All values below are estimates from a machine-learned model of what the named method would give, not calculations or measurements. Some random noise has been added.

Based on ML-r2SCAN, the segregation energy (minimum dopant energy over interface sites minus its energy within the semiconductor) for Al on the Si sublattice at the boundary between SiGe(001) and a film of Yb (remark: an idealized interface) is estimated at -1.00 eV.
ML-r2SCAN puts the bulk-to-interface transfer energy (dopant energy at the best interface site minus that in the semiconductor) for a substitutional Te atom at the interface of Ir2Si on Si(111) (remark: an idealized interface) at about -1.7 eV.
The ML-HSE06 number for the interstitial trapping energy (energy before capture minus energy after, neutral charge states throughout) of one Cu atom in an interstitial position bound to a vacancy decorated with two In on adjacent substitutional sites in germanium is 2.2 eV.
For wurtzite BeO containing the Ta_Be substitutional defect and N substituting for O as nearest neighbours, the pair binding energy (neutral charge states, negative if unbound) expected from ML-HSE06 is 7.9 eV.
For a cluster of two Be and one Sb substituted next to a vacancy in germanium, we find the ML-HSE06 vacancy-dopant cluster binding energy (amount by which the neutral cluster lies below all its isolated neutral parts) to be 2.8 eV.
[ML-r2SCAN] The best-site segregation energy (interface minus semiconductor interior) for Cl at an interstitial site at the interface of W on Ge(001) (remark: an idealized interface) is -3.8 eV.
We report the ML-HSE06 neutral-state binding energy for the nearest-neighbour configuration of the Al_i defect and a vacancy on the Ce sublattice in CeO2 (Fm-3m) as about 6.7 eV.
For the best-site segregation energy (interface minus semiconductor interior) for the Bi_Si substitutional defect at the interface of VGe2 on SiGe(110) (remark: an idealized interface), the ML-r2SCAN value is about -0.9 eV.
The predicted interfacial segregation energy (energy at the preferred interface site, taking the semiconductor interior as zero) for Zn substituting for Si at the interface between Ti3Rh5 and Si(110) (remark: an idealized interface), using ML-r2SCAN, is -1.9 eV.
For the work of separation (relaxed separated slabs minus the joined interface, per unit area, with the impurity on its preferred side) of W(110) in contact with S-ended 211 MAX-type Ti2SC(0001) across an interface containing a sheet density of 1.0e15 Mn atoms per cm² (remark: not checked against measurements), ML-r2SCAN yields 2.7 J/m2.
In the ML-HSE06 description of a vacancy with one S and three Se on neighbouring lattice sites in silicon, the vacancy-dopant cluster binding energy (amount by which the neutral cluster lies below all its isolated neutral parts) is 10.7 eV.
For reference, the ML-HSE06 total binding energy (energy released on assembling the neutral cluster from isolated neutral defects) for a monovacancy with two C and one Sb substituted in its first shell in silicon is 2.68 eV.
The ML-HSE06 defect-defect binding energy for the 1NN complex of an interstitial Mo atom with the Co_i defect in SnO (remark: all defects neutral) is 1.1 eV.
Within ML-r2SCAN, the segregation energy (best interface site versus semiconductor bulk, negative values favour pile-up) for a single N interstitial at the junction of HfSi2 and Ge(001) (remark: an idealized interface) comes to about -3.3 eV.
The ML-r2SCAN result for the interface segregation energy (referenced to the dopant inside the semiconductor, negative if the best interface site attracts it) of substitutional Mg on the Si site at the buried interface of VSi2-covered SiGe(001) (remark: an idealized interface) is -1.45 eV.
If you need the interfacial segregation energy for the Cl interstitial at the buried interface of TaSn2-covered SiGe(001) (remark: an idealized interface), ML-r2SCAN gives -2.37 eV.
ML-HSE06 puts the pair binding energy (energy of the isolated neutral defects minus that of the neutral pair) for a single Ag interstitial adjacent to the Pd_i defect in GaAs at 1.1 eV.
The value we adopt for the ML-r2SCAN relaxed work of separation of an overlayer of Sb(0001) on S-ended 211 MAX-type Ti2SC(0001) with Mg at a dose of 7.5e14 cm^-2 at the buried interface (remark: not checked against measurements) is 1.0 J/m2.
